Estimated by a model fitted to DFT

4H-SiC, first-neighbour pair formed by Sb occupying one C site and Be occupying one Si site by ML-estimated HSE06 (remark: shallow levels aren't counted) → +2/+1 thermodynamic level below the CBM 2.91 eV